# ML estimates (not calculations)

- BiHfGe2O8 [#119]: ML-GGA-PBEsol formation enthalpy -1.91 eV/atom
- cubic Fe3Si(110) on a cubic Cu(100) substrate: ML-r2SCAN+rVV10 (remark: this method failed a lab check) work of interfacial separation 3.59 J/m2
- amorphous Mo-Ni (25 at.% Ni, balance Mo): ML-r²SCAN (remark: a learned potential made the glass) mass density ρm 9.88 g/cc
- Er2GeAl [#123]: ML-r²SCAN ρ(300 K) 27.6 micro-ohm cm
- SrZrO3/YInO3 interface, (001) orientation, at the in-plane lattice constant of PbZr0.25Hf0.75O3: an ML model of a dielectric-dependent hybrid + spin-orbit coupling (remark: this method failed a lab check) Ev(SrZrO3) - Ev(YInO3) -0.63 eV
- Fe7GeIrPd7 [#160]: ML-r²SCAN ħω_p 4.62 eV
- Ir5ZnAl4 [#123]: ML-r²SCAN elastic shear modulus 133 GPa
- double perovskite La2ZnTiO6, iron atom occupying a zinc lattice site (Fe_{Zn}): ML-HSE (remark: further charges may be stable) (+/0) level relative to the valence band maximum 2.89 eV
- Pt2Ga3/Si(100) metal-semiconductor junction, with N segregation: ML-r2SCAN with HSE06 band edges (remark: this method failed a lab check) n-type Schottky barrier height 0.70 eV
- LiCl(110) with a Ni(001) overlayer: ML-r2SCAN+rVV10 with HSE06 band edges n-type Schottky barrier height 3.52 eV
- amorphous Ga0.6Si0.05As0.35: ML-HSE (remark: a learned potential made the glass) predicted Eg (without band tails) 1.92 eV
- La2Sn5/AlSb(110) metal-semiconductor junction: ML-r²SCAN interfacial energy γ 0.13 J/m2
- Ca4InSnP2 [#1]: ML-r²SCAN bulk modulus K 41.7 GPa
- SrCaZnSbP [#36]: ML-r2SCAN+rVV10 conduction-band effective mass 0.38 mₑ
- InxGa1−xAs (x = 0.625)/InAs interface, (110) orientation, at the in-plane lattice constant of AlAs: ML-HSE06 + spin-orbit coupling (remark: this method failed a lab check) Ec(InAs) - Ec(In0.625Ga0.375As) -0.16 eV
- fcc Sn, dilute Si solute: ML-r²SCAN E_sol relative to the pure solute element 1.03 eV
- Nb2O5 [#15], carbon interstitial defect (C_{i}): an ML model of the study of a defect (r2SCAN, against HSE06's band edges, with one trapped carrier's self-interaction removed) (remark: further charges may be stable) ΔEf of the defect at midgap under optimal growth conditions for its formation -1.40 eV
- I-42m Cu2CdSnTe4(001) on Fm-3m MgO(100): ML-r2SCAN+rVV10 (remark: this method failed a lab check) work of interfacial separation 0.44 J/m2
- Y4Bi4Te5Au5 [#166], (0001) slab: ML-r2SCAN+rVV10 WF 5.10 eV
- Se20H11ClBr2O3 [#2]: ML-HSE predicted VBM–CBM gap 2.41 eV
- Li2SiO3(100) with a Sr(001) overlayer: ML-r2SCAN+rVV10 with HSE06 band edges n-type Schottky barrier height 1.20 eV
- I4/mmm Ba2ZnN2(001) on F-43m CdS(110): ML-r2SCAN+rVV10 (remark: this method failed a lab check) work of interfacial separation 0.78 J/m2
- Hf3ZrZn4 [#123]: ML-r²SCAN formation enthalpy -0.27 eV/atom
- LaSbS4 [#142], calcium atom occupying a lanthanum lattice site (Ca_{La}): ML-HSE (remark: further charges may be stable) (0/-) level relative to the valence band maximum 0.45 eV